Crystal, Functional, Remark, Work of separation [J/m²]
TiAl(101) deposited on Nb2C(01−11), ML-r2SCAN+rVV10, this method failed a lab check, 3.7
Al3Sc(111) deposited on B2O3(01−11), ML-r2SCAN+rVV10, this method failed a lab check, 0.3
Bi(0001) deposited on AlN(10−10), ML-r2SCAN+rVV10, this method failed a lab check, 0.6
Tl(0001) on SrO(110) (rock salt structure), ML-r2SCAN+rVV10, this method failed a lab check, 0.9